{"compound": "InCu2Al4", "space_group": "R-3m", "method": "ML-r2SCAN", "Poisson coefficient": 0.29}
{"compound": "Na₂S₅ (110) (Pnma)/CdSnAs₂ (110) (I4̄2d) interface", "method": "ML-r2SCAN+rVV10", "interface dipole Δ [eV]": -1.0}
{"compound": "AgCuSi2Te4", "space_group": "I-4", "system": "at 300 K", "method": "ML-r2SCAN+rVV10", "90% thermal conductivity accumulation frequency [cm-1]": 74}
{"compound": "K₂HfTeSe₂", "space_group": "Cmcm, no. 63", "method": "ML-r2SCAN+rVV10 and r2SCAN", "frequency of the highest polar LO mode [cm-1]": 267}
{"compound": "Y₃Si₂Ag₃Te₃Se₇", "space_group": "P2/m, no. 10", "method": "ML-r2SCAN", "κ_min [W/(m·K)]": 0.44}
{"compound": "Cu13Au2", "space_group": "P-1", "method": "ML-r2SCAN", "density of states at the Fermi energy [per eV per atom]": 0.28}
{"compound": "CaRhGa2", "space_group": "Cmcm", "method": "ML-r2SCAN", "ρ [g cm⁻³]": 6.2}
{"compound": "Sb2Fe3Cu", "space_group": "P63/mmc", "method": "ML-r2SCAN", "energy of the lowest plasmon mode [eV]": 17}